Compound & Symmetry & Case & Theory & Remark & Result \\
\hline
Ag5WO4N & Cmc21 & (110) surface & ML-r²SCAN+rVV10 & - & surface formation energy 0.68 J/m^2 \\
non-crystalline Si42H37N21 (mass density 2.395 g cm⁻³) & - & - & ML-r2SCAN & a learned potential made the glass & static relative permittivity εr 9.6 \\
Sm4AlGaIr4 & #123 & (103)-oriented surface & an ML model of the study of adsorption in HSE06 (starting from r²SCAN's structures) & - & energy of adsorption of CO from the Heyd–Scuseria–Ernzerhof (HSE06) functional -2.47 eV \\
monolayer BiOI on ZrSiSe & - & - & ML-r²SCAN+rVV10 & - & unrelaxed work of separation W_sep 0.24 J/m^2 \\
CuSc & #123 & scandium–copper anti-site defect pair, charge: 0 & ML-r2SCAN & - & defect formation energy E_form of a closely spaced antisite pair 2.08 eV \\
Ba5Pb3Cl & C2/m & (130) surface & ML-r²SCAN+D4 & - & E_vac − EF 2.58 eV \\
Y(0001) on In2O3(110) (bixbyite structure) & - & - & ML-r²SCAN+rVV10 with HSE06 band edges & - & electron Schottky barrier -0.57 eV \\
non-crystalline Sb60Te17Se23 & - & - & ML-r²SCAN+rVV10 & a learned potential made the glass & density ρ 5.82 g/cc \\